Machine-learning estimates for materials that may not exist (not simulated directly):

[ML-r2SCAN] LaZnRuO₆ [P6₃22, hexagonal], temperature: 300: isotopically pure average lattice thermal conductivity at room temperature (r2SCAN, BTE) = 2.81 W m-1 K-1
[ML-HSE06 + spin-orbit coupling] In₀.₅₆₂₅Ga₀.₄₃₇₅As₀.₂₅P₀.₇₅–In₀.₂₅Al₀.₇₅As₀.₅₆₂₅P₀.₄₃₇₅ heterointerface (substrate: InP(001)) (remark: this method failed a lab check): valence band lineup (In₀.₅₆₂₅Ga₀.₄₃₇₅As₀.₂₅P₀.₇₅ measured from In₀.₂₅Al₀.₇₅As₀.₅₆₂₅P₀.₄₃₇₅) = 0.19 eV
[ML-r2SCAN] Zr₅Sn₄P₂Rh [P4̄m2, tetragonal], (112) surface plane: work function Φ = 4.10 eV
[ML-r2SCAN+rVV10 with HSE06 band edges] arsenene monolayer in contact with Ga(010) (remark: this method failed a lab check): electron barrier height = 0.72 eV
[ML-HSE06 + spin-orbit coupling] AlAs₁₋ₓSbₓ (x = 0.1875)–AlₓGa₁₋ₓP (x = 0.8125) heterointerface (substrate: InP(001)) (remark: this method failed a lab check): conduction band lineup (Al₀.₈₁₂₅Ga₀.₁₈₇₅P measured from AlAs₀.₈₁₂₅Sb₀.₁₈₇₅) = -0.37 eV
[ML-r2SCAN and r2SCAN+rVV10] C₆H₈GaKO₄ [Cmc2₁, orthorhombic]: static dielectric constant κ = 4.00
[ML-RPBE] YbNd₅Ni₂Sb₅ [P6̄m2, hexagonal], (0001) surface plane: energy of hydrogen adsorption with the revised Perdew–Burke–Ernzerhof (RPBE) functional = -0.80 eV
[ML-r2SCAN] melt-quenched amorphous Fe₆₈H₃₂ (at.%, 1.848 g/cc) (remark: a learned potential made the glass): static dielectric constant ε0 = 11.6
[ML-HSE06] Ca₃MgPtSe₆ [R3̄c, rhombohedral], point defect F_Se (remark: further charges may be stable): charge-state transition level (0/+1) referenced to the VBM = 0.96 eV
[ML-r2SCAN+rVV10] BeSiP2 [I-42d], (001) surface, from the bulk band edges: IP = 5.98 eV
[ML-r2SCAN] SrCoZn₂Ga [P4/mmm, tetragonal], (101) surface plane: γ_surf = 1.10 J m-2
[ML-r2SCAN+rVV10] Ti4Cu4Si3SbAs4 [I4mm], (100) surface: work function Φ = 4.63 eV
[ML-HSE06] YCu3O6 [P-3m1], (10-10) surface, from the bulk band edges: IP = 7.68 eV
[ML-r2SCAN] PtFe [P63/mmc], (11-20) surface: γ_surf = 1.86 J m-2
[ML-r2SCAN] Y₅Si₄BPt₈Au₄ [Immm, orthorhombic], (114) surface plane: work function Φ = 4.19 eV
[ML-r2SCAN with HSE06 band edges] TlPt2Se3 [P-3m1], F on Se's site (remark: further charges may be stable): charge-state transition level (0/+1) referenced to the VBM = 0.35 eV
[ML-r2SCAN+rVV10] HfS₂ monolayer in contact with VN(100): unrelaxed separation energy per unit area = 0.75 J m-2
[ML-r2SCAN+rVV10 with HSE06 band edges] PbSn₅O₁₂ [Cmmm, orthorhombic], point defect Va_Sn (remark: further charges may be stable): charge-state transition level (-1/0) referenced to the VBM = 1.74 eV
[ML-r2SCAN] Y₃Ag₄AsS₈ [R3̄m, rhombohedral]: hole effective mass = 0.46 m_e
[ML-HSE06] NaP [P2₁2₁2₁, orthorhombic], point defect Si_P (remark: further charges may be stable): charge-state transition level (-1/0) referenced to the VBM = 0.66 eV
[ML-r2SCAN on a learned potential's paths] GaAl₃ [Pm3̄m, cubic], Al vacancy (Va_Al) diffusion, path: the easiest: Em = 0.67 eV
[ML-r2SCAN+rVV10 with HSE06 band edges] InGaSb₂(100) [zincblende (110)] grown on As₂Te₃(100): valence band lineup (InGaSb₂ measured from As₂Te₃) = 0.56 eV
[ML-r2SCAN] Cd₃Pd₂Al₉ [P4/mmm, tetragonal]: bulk modulus B = 88 GPa
[ML-HSEsol] K₃VO₄ [P2₁2₁2₁, orthorhombic]: estimated bandgap = 5.64 eV